Estimated by a model fitted to DFT

- tetragonal strontium titanium trioxide, diffusion of interstitial gallium, 1+ charge state: ML-DFT-HSE06 migration barrier 1 eV
- 4H-carborundum (P6_3mc), defect pair of a substitutional fluorine impurity at the silicon site and a substitutional fluorine impurity at the silicon site: ML-predicted DFT-HSE06 pairing energy (n-type limit, EF = Ec, positive = bound) 2.4 eV